A fitted model's guesses for known or invented materials (not simulated directly)

InFe3O6 in No. 2, neutral iron vacancy (V_Fe), in the iron-rich limit / ML-r²SCAN / change of net moment: 3.23 μB
Sc3BO6 in No. 148 / ML-r2SCAN shifted to the HSE06 gap / refractive index at 589 nm (across c): 1.94